Predictions of a model fitted to DFT (not simulated directly)

Within ML-r²SCAN+rVV10, without spin-orbit coupling, averaged at 300 K, over all directions, tetragonal ordered CsBr0.2I0.8 (space group #83) is found to have an avg. mh* of 3.4 m₀. Within ML-r²SCAN+U+rVV10, triclinic Ni(PH2SeO3)2·4H2O (space group #2) is found to have a hole effective mass mh* of 6.3 m₀. Within ML-r2SCAN, Rb2CoPu3O12 (space group R-3m) is found to have a hole effective mass mh* of 6.8 m₀. Within ML-r²SCAN+rVV10, triclinic C14H11ClF3Te (space group #2) is found to have a hole effective mass mh* of 5.5 m₀. triclinic C7H16N2O4S (space group #2) was studied in ML-r²SCAN+rVV10, where its hole effective mass mh* equals 13.3 m₀. Cu2CaI4 (space group P-42m) was studied in ML-r²SCAN+rVV10, where its hole effective mass mh* equals 2.67 m₀. Within ML-r²SCAN+U, Sr3Co2O6 (space group C2/c) is found to have a hole effective mass mh* of 5.5 m₀. Within ML-r2SCAN, monoclinic W3InY3N10 (space group #15) is found to have a hole effective mass mh* of 2.05 m₀. Within ML-r²SCAN+U, orthorhombic Co3O5B (space group #55) is found to have a hole effective mass mh* of 3.8 m₀. Within ML-r2SCAN, hexagonal tribromoborane (space group #176) is found to have a hole effective mass mh* of 4.2 m₀. Within ML-r2SCAN, tetragonal HfMgN2 (space group #141) is found to have a hole effective mass mh* of 0.62 m₀. KSrGe4BO10 (space group Pmmn) was studied in ML-r2SCAN, where its hole effective mass mh* equals 5.4 m₀. Within ML-r2SCAN, triclinic Ga5TaSrBa2O13 (space group #2) is found to have a hole effective mass mh* of 11.4 m₀. Within ML-r2SCAN, tetragonal YSbO4 (space group #88) is found to have a hole effective mass mh* of 5.6 m₀. triclinic C12H12BN8O4PbRe (space group #2) was studied in ML-r²SCAN+rVV10, where its hole effective mass mh* equals 11.7 m₀. Within ML-r²SCAN+rVV10, rhombohedral ZrSc3Ag3S8 (space group #166) is found to have a hole effective mass mh* of 0.59 m₀.